monolayer Bi<sub>2</sub>Te<sub>3</sub>/ZrC(100) | ML-r2SCAN+rVV10 with HSE06 band edges (remark: this method failed a lab check) | electron barrier height: -0.8 eV
monolayer WSe<sub>2</sub>/Hf(10-10) | ML-r2SCAN+rVV10 with HSE06 band edges (remark: this method failed a lab check) | electron barrier height: 0.8 eV
monolayer SnSe/NbN(100) | ML-r2SCAN+rVV10 with HSE06 band edges (remark: this method failed a lab check) | electron barrier height: 0.3 eV
monolayer MoSSe (Se side down)/Ir(100) | ML-r2SCAN+rVV10 with HSE06 band edges (remark: this method failed a lab check) | electron barrier height: 1.0 eV
monolayer GaTe/AuIn<sub>2</sub>(111) | ML-r2SCAN+rVV10 with HSE06 band edges (remark: this method failed a lab check) | electron barrier height: 0.6 eV
monolayer WSi<sub>2</sub>N<sub>4</sub>/Co(0001) | ML-r2SCAN+rVV10 with HSE06 band edges (remark: this method failed a lab check) | electron barrier height: 1.0 eV
monolayer WS<sub>2</sub>/Nb<sub>2</sub>CS<sub>2</sub> | ML-r2SCAN+rVV10 with HSE06 band edges (remark: this method failed a lab check) | electron barrier height: 1.8 eV
monolayer Bi2Se3 on Zn(10-10) | ML-r2SCAN+rVV10 with HSE06 band edges (remark: this method failed a lab check) | electron barrier height: -0.8 eV
monolayer ZrS<sub>2</sub>/Ti<sub>3</sub>C<sub>2</sub>Cl<sub>2</sub> | ML-r2SCAN+rVV10 with HSE06 band edges (remark: this method failed a lab check) | electron barrier height: 0.3 eV
monolayer PdSe2 on Mo(111) | ML-r2SCAN+rVV10 with HSE06 band edges (remark: this method failed a lab check) | electron barrier height: 1.3 eV
monolayer InSe on RuO2(110) | ML-r2SCAN+rVV10 with HSE06 band edges (remark: this method failed a lab check) | electron barrier height: 1.1 eV
monolayer α-In<sub>2</sub>Se<sub>3</sub> (octahedral In down)/WSi<sub>2</sub>(110) | ML-r2SCAN+rVV10 with HSE06 band edges (remark: this method failed a lab check) | electron barrier height: -0.5 eV
monolayer PtTe<sub>2</sub>/TaS<sub>2</sub> | ML-r2SCAN+rVV10 with HSE06 band edges (remark: this method failed a lab check) | electron barrier height: 1.1 eV
monolayer GaTe/MoSi<sub>2</sub>(110) | ML-r2SCAN+rVV10 with HSE06 band edges (remark: this method failed a lab check) | electron barrier height: 0.5 eV
monolayer PtSe<sub>2</sub>/Pt<sub>3</sub>Sn(111) | ML-r2SCAN+rVV10 with HSE06 band edges (remark: this method failed a lab check) | electron barrier height: 0.9 eV
monolayer SnS<sub>2</sub>/VN(100) | ML-r2SCAN+rVV10 with HSE06 band edges (remark: this method failed a lab check) | electron barrier height: 0.1 eV
monolayer PtS<sub>2</sub>/PtTe | ML-r2SCAN+rVV10 with HSE06 band edges (remark: this method failed a lab check) | electron barrier height: 0.8 eV
monolayer ZrS<sub>3</sub>/Rh(111) | ML-r2SCAN+rVV10 with HSE06 band edges (remark: this method failed a lab check) | electron barrier height: 0.3 eV
monolayer MoS<sub>2</sub>/TaC(100) | ML-r2SCAN+rVV10 with HSE06 band edges (remark: this method failed a lab check) | electron barrier height: 0.2 eV
monolayer HfSe<sub>2</sub>/ZrTe<sub>2</sub> | ML-r2SCAN+rVV10 with HSE06 band edges (remark: this method failed a lab check) | electron barrier height: 0.3 eV
monolayer GaS/Bi(0001) | ML-r2SCAN+rVV10 with HSE06 band edges (remark: this method failed a lab check) | electron barrier height: 0.5 eV
monolayer SnO on Hf(0001) | ML-r2SCAN+rVV10 with HSE06 band edges (remark: this method failed a lab check) | electron barrier height: 1.6 eV
monolayer GeSe/PdTe<sub>2</sub> | ML-r2SCAN+rVV10 with HSE06 band edges (remark: this method failed a lab check) | electron barrier height: 1.3 eV
monolayer ZrS<sub>2</sub>/Hf(0001) | ML-r2SCAN+rVV10 with HSE06 band edges (remark: this method failed a lab check) | electron barrier height: 0.6 eV
monolayer WSSe (Se side down) on Cu3Au(111) | ML-r2SCAN+rVV10 with HSE06 band edges (remark: this method failed a lab check) | electron barrier height: 0.9 eV
monolayer MoSSe (S side down)/In(001) | ML-r2SCAN+rVV10 with HSE06 band edges (remark: this method failed a lab check) | electron barrier height: 0.3 eV
monolayer Bi<sub>2</sub>Te<sub>3</sub>/As(0001) | ML-r2SCAN+rVV10 with HSE06 band edges (remark: this method failed a lab check) | electron barrier height: -0.6 eV
monolayer BiOCl/Au(100) | ML-r2SCAN+rVV10 with HSE06 band edges (remark: this method failed a lab check) | electron barrier height: 0.0 eV
monolayer ZrNCl/AuIn<sub>2</sub>(111) | ML-r2SCAN+rVV10 with HSE06 band edges (remark: this method failed a lab check) | electron barrier height: 0.2 eV
monolayer GaSe/NiSi<sub>2</sub>(111) | ML-r2SCAN+rVV10 with HSE06 band edges (remark: this method failed a lab check) | electron barrier height: 1.2 eV
monolayer MoSi2N4 on Td-MoTe2 | ML-r2SCAN+rVV10 with HSE06 band edges (remark: this method failed a lab check) | electron barrier height: 1.0 eV